Task: estimate the ML-HSE06 + SOC result for the ZnO–Al₀.₁₈₇₅Ga₀.₈₁₂₅N heterointerface on a (0001) Cd₀.₁₈₇₅Zn₀.₈₁₂₅O substrate (remark: this method failed a lab check).
Answer: hole barrier from the first layer into the second 0.05 eV

Task: estimate the ML-HSE06 + SOC result for the In₀.₁₂₅Al₀.₈₇₅As₀.₅₆₂₅Sb₀.₄₃₇₅–In₀.₆₂₅Al₀.₃₇₅As heterointerface on a (001) GaSb substrate (remark: this method failed a lab check).
Answer: hole barrier from the first layer into the second 0.12 eV

Q: What does ML-HSE06 + SOC give for GaAs0.375P0.25Sb0.375/Sn on Ge(110) (remark: this method failed a lab check)?
A: The hole barrier from the first layer into the second is -0.33 eV.

Task: estimate the ML-HSE06 + SOC result for the Si₀.₈₄₃₇₅Ge₀.₁₅₆₂₅–GaAs heterointerface on a (001) GaAs substrate (remark: this method failed a lab check).
Answer: hole barrier from the first layer into the second 0.01 eV

Q: What does ML-HSE06 + SOC give for the GaAs₀.₀₆₂₅Sb₀.₉₃₇₅–Ge₀.₈₇₅Sn₀.₁₂₅ heterointerface on a (001) GaP substrate (remark: this method failed a lab check)?
A: The hole barrier from the first layer into the second is 0.20 eV.

Q: What does ML-HSE06 + SOC give for the Al₀.₁₂₅Ga₀.₈₇₅As₀.₁₈₇₅Sb₀.₈₁₂₅–In₀.₀₆₂₅Al₀.₉₃₇₅As₀.₀₆₂₅Sb₀.₉₃₇₅ heterointerface on a (110) CdSe₀.₇₅Te₀.₂₅ substrate (remark: this method failed a lab check)?
A: The hole barrier from the first layer into the second is 0.36 eV.

Task: estimate the ML-HSE06 + SOC result for the Si–Si₀.₄₀₆₂₅Ge₀.₅₉₃₇₅ heterointerface on a (110) Ge substrate (remark: this method failed a lab check).
Answer: hole barrier from the first layer into the second -0.31 eV

Q: What does ML-HSE06 + SOC give for the In₀.₆₈₇₅Al₀.₂₅Ga₀.₀₆₂₅P–In₀.₀₆₂₅Al₀.₃₁₂₅Ga₀.₆₂₅As heterointerface on a (001) GaP substrate (remark: this method failed a lab check)?
A: The hole barrier from the first layer into the second is -0.43 eV.

Task: estimate the ML-HSE06 + SOC result for the In₀.₄₃₇₅Al₀.₅₆₂₅As₀.₈₁₂₅Sb₀.₁₈₇₅–InP₀.₃₁₂₅Sb₀.₆₈₇₅ heterointerface on a (001) GaSb substrate (remark: this method failed a lab check).
Answer: hole barrier from the first layer into the second -0.55 eV

Task: estimate the ML-HSE06 + SOC result for Al0.9375Ga0.0625Sb/AlSb on GaSb(001) (remark: this method failed a lab check).
Answer: hole barrier from the first layer into the second 0.03 eV

Q: What does ML-HSE06 + SOC give for In0.5Ga0.5As/In0.6875Al0.125Ga0.1875As on InP(001) (remark: this method failed a lab check)?
A: The hole barrier from the first layer into the second is 0.03 eV.

Task: estimate the ML-HSE06 + SOC result for the Si₀.₂₈₁₂₅Ge₀.₇₁₈₇₅–Si₀.₈₁₂₅Ge₀.₁₈₇₅ heterointerface on a (001) Si substrate (remark: this method failed a lab check).
Answer: hole barrier from the first layer into the second 0.56 eV

Task: estimate the ML-HSE06 + SOC result for In0.9375Al0.0625As0.5625P0.4375/In0.375Al0.625As on InP(110) (remark: this method failed a lab check).
Answer: hole barrier from the first layer into the second 0.16 eV

Q: What does ML-HSE06 + SOC give for the In₀.₂₅Ga₀.₇₅As–In₀.₁₂₅Al₀.₄₃₇₅Ga₀.₄₃₇₅As heterointerface on a (001) In₀.₆₂₅Al₀.₃₇₅As substrate (remark: this method failed a lab check)?
A: The hole barrier from the first layer into the second is 0.19 eV.

Task: estimate the ML-HSE06 + SOC result for the AlAs₀.₇₅P₀.₂₅–ZnSe₀.₈₁₂₅Te₀.₁₈₇₅ heterointerface on a (001) InP substrate (remark: this method failed a lab check).
Answer: hole barrier from the first layer into the second 0.15 eV

Task: estimate the ML-HSE06 + SOC result for the GaAs₀.₅Sb₀.₅–Al₀.₃₁₂₅Ga₀.₆₈₇₅As₀.₉₃₇₅Sb₀.₀₆₂₅ heterointerface on a (110) In₀.₂₅Al₀.₀₆₂₅Ga₀.₆₈₇₅As substrate (remark: this method failed a lab check).
Answer: hole barrier from the first layer into the second 0.58 eV